Within ML-DFT-r2SCAN, Cs4 S2 Se1 Te3 in #6 (at 300 K) is found to have an isotopically pure lattice thermal conductivity of 0.39 W/(m K).
scheelite-type samarium vanadate (at 300 K) was studied in ML-DFT-r2SCAN, where its isotopically pure lattice thermal conductivity equals 6.8 W/(m K).
Ru1 S1 Te1 in #14 (at 300 K) was studied in ML-DFT-r2SCAN, where its isotopically pure lattice thermal conductivity equals 20.2 W/(m K).
CaZnO2 in R-3m (temperature: 300) was studied in ML-DFT-r2SCAN, where its mean lattice thermal conductivity with one isotope of each element at 300 K by the Boltzmann equation in r2SCAN equals 4.1 W/(m K).
F2 O7 Te2 V2 in #2 (at 300 K) was studied in ML-r²SCAN+U, where its isotopically pure lattice thermal conductivity equals 2.48 W/(m K).
Ge4 S3 Se7 Sn3 in #1 (temperature: 300) was studied in ML-r²SCAN+rVV10, where its mean lattice thermal conductivity with one isotope of each element at 300 K by the Boltzmann equation in r2SCAN equals 1.06 W/(m K).
B2 Fe1 O6 Sc1 in #148 (at 300 K) was studied in ML-r²SCAN+U, where its isotopically pure lattice thermal conductivity equals 14.1 W/(m K).
Within ML-r²SCAN+rVV10, DyBr3 in F-43m is found to have a mean lattice thermal conductivity with one isotope of each element at 300 K by the Boltzmann equation in r2SCAN of 0.82 W/(m K).
InBiO3 in R3m (at 300 K) was studied in ML-DFT-r2SCAN, where its isotopically pure lattice thermal conductivity equals 5.2 W/(m K).
Within ML-DFT-r2SCAN, Cd2 Mg3 O5 in #129 (at 300 K) is found to have an isotopically pure lattice thermal conductivity of 7.6 W/(m K).
Within ML-r²SCAN+rVV10, Br2 C1 Y2 in #164 (at 300 K) is found to have an isotopically pure lattice thermal conductivity of 7.3 W/(m K).
Within ML-DFT-r2SCAN, Na6 Nb1 O8 Ta1 in #12 (at 300 K) is found to have an isotopically pure lattice thermal conductivity of 2.57 W/(m K).
Within ML-DFT-r2SCAN, Mg3Al3N5 in I41md is found to have a mean lattice thermal conductivity with one isotope of each element at 300 K by the Boltzmann equation in r2SCAN of 20.2 W/(m K).
Within ML-DFT-r2SCAN, MgBe3Se4 in I-42m (temperature: 300) is found to have a mean lattice thermal conductivity with one isotope of each element at 300 K by the Boltzmann equation in r2SCAN of 30.0 W/(m K).
Sr2TeSe5 in Cmm2 (at 300 K) was studied in ML-DFT-r2SCAN, where its isotopically pure lattice thermal conductivity equals 0.63 W/(m K).
Within ML-r²SCAN+rVV10, B1 Be2 Li1 Se4 in #7 is found to have a mean lattice thermal conductivity with one isotope of each element at 300 K by the Boltzmann equation in r2SCAN of 21.8 W/(m K).